ML estimates for possibly hypothetical materials

ML-HSE06 gives Ag2ZrBr6 (P-31m, #162) an estimated band gap of 2.88 eV.
ML-HSE06 predicts that Cd10(CN2)9Cl2 (P-3m1, #164) has an estimated band gap of 3.23 eV.
ML-HSE06 gives ZnAg7Al7PbAs16 (C2) an estimated band gap of 0.30 eV.
ML-HSE06 gives Li3Cu2SbO6 (C2/m, #12) an estimated band gap of 3.86 eV.
ML-HSE06 predicts that YSc5ZrC4Sb2HF (R3m, #160) has an estimated band gap of 0.00 eV.
ML-HSE06 gives Cu2FeInSe4 (P-4m2, #115) an estimated band gap of 1.13 eV.
ML-HSE06 predicts that U3Cr3GaTe10 (Pnma, #62) has an estimated band gap of 0.00 eV.
ML-HSE06 predicts that SrAg2F6 (C2/c) has an estimated band gap of 3.02 eV.